Surrogate-model predictions

crystal; method; remark; result
wurtzite-stannite Cu₂ZnSiS₄(110)/rhombohedral CuInO₂(011̄2) interface; surrogate r2SCAN+rVV10; -; ideal work of separation (W_sep) 0.61 J m-2
orthorhombic Mo₂C(010)/orthorhombic PbCl₂(001) interface; surrogate r2SCAN+rVV10; this method failed a lab check: work of separation; ideal work of separation (W_sep) 1.33 J m-2
orthorhombic YF₃(010)/spinel MgSc₂S₄(110) interface; surrogate r2SCAN+rVV10; -; ideal work of separation (W_sep) 0.5 J m-2
P63/mmc BN(0001) on P2/c LuTaO4(010); surrogate r2SCAN+rVV10; -; ideal work of separation (W_sep) 0.36 J m-2
hexagonal PdTe(0001)/cubic TiN(100) interface; surrogate r2SCAN+rVV10; -; ideal work of separation (W_sep) 1.55 J m-2
hexagonal Ti(101̄1)/cubic Si(111) interface; surrogate r2SCAN+rVV10; this method failed a lab check: work of separation; ideal work of separation (W_sep) 3.81 J m-2
interface between Pt(001) and HfSi₂(101); surrogate r2SCAN+rVV10; this method has passed no lab check, and failed one on pairs that react; separation work 4.87 J m-2
hexagonal ScTe(101̄3)/trigonal La₂O₃(0001) interface; surrogate r2SCAN+rVV10; this method failed a lab check: work of separation; ideal work of separation (W_sep) 1.37 J m-2
cubic YH₂(111)/monoclinic PbTi₃O₇(001) interface; surrogate r2SCAN+rVV10; this method failed a lab check: work of separation; ideal work of separation (W_sep) 2.28 J m-2
tetragonal V₃B₂(110)/tetragonal Ir₃Si(110) interface; surrogate r2SCAN+rVV10; -; ideal work of separation (W_sep) 6.56 J m-2
γ′-Cu₃Al(100)/trigonal La₂O₃(0001) interface; surrogate r2SCAN+rVV10; this method failed a lab check: work of separation; ideal work of separation (W_sep) 1.07 J m-2
Pnma ThS2(001) on Pnma GeS(100); surrogate r2SCAN+rVV10; -; ideal work of separation (W_sep) 0.44 J m-2
cubic ZrRu(110)/monoclinic In₂Ge₂O₇(110) interface; surrogate r2SCAN+rVV10; this method failed a lab check: work of separation; ideal work of separation (W_sep) 2.85 J m-2
rhombohedral PdCoO₂(0001)/rhombohedral RbLuSe₂(0001) interface; surrogate r2SCAN+rVV10; this method failed a lab check: work of separation; ideal work of separation (W_sep) 1.12 J m-2
orthorhombic Ta₃N₅(110)/rhombohedral CaPdF₆(011̄2) interface; surrogate r2SCAN+rVV10; -; ideal work of separation (W_sep) 1.12 J m-2
monoclinic HfSe₃(001)/hexagonal BN(0001) interface; surrogate r2SCAN+rVV10; -; ideal work of separation (W_sep) 0.29 J m-2
fcc Au(111)/cubic Ir(111) interface; surrogate r2SCAN+rVV10; -; ideal work of separation (W_sep) 3.05 J m-2
cubic MgAl₂O₄(100)/cubic ScF₃(100) interface; surrogate r2SCAN+rVV10; -; ideal work of separation (W_sep) 2.74 J m-2
cubic ZrMo₂(100)/hexagonal SrCuAs(101̄0) interface; surrogate r2SCAN+rVV10; this method failed a lab check: work of separation; ideal work of separation (W_sep) 2.37 J m-2
rhombohedral CaCN₂(011̄2)/half-Heusler YNiSb(110) interface; surrogate r2SCAN+rVV10; -; ideal work of separation (W_sep) 1.05 J m-2
bcc Li(100)/CsCl-type TbZn(110) interface; surrogate r2SCAN+rVV10; -; ideal work of separation (W_sep) 1.5 J m-2
β-Ta₂N(101̄0)/β-WP₂(010) interface; surrogate r2SCAN+rVV10; -; ideal work of separation (W_sep) 3.04 J m-2
fcc Au(100)/tetragonal Ga₂Te₅(121) interface; surrogate r2SCAN+rVV10; this method failed a lab check: work of separation; ideal work of separation (W_sep) 1.23 J m-2
C15 PrMg₂(111)/hexagonal Ru(0001) interface; surrogate r2SCAN+rVV10; -; ideal work of separation (W_sep) 3.57 J m-2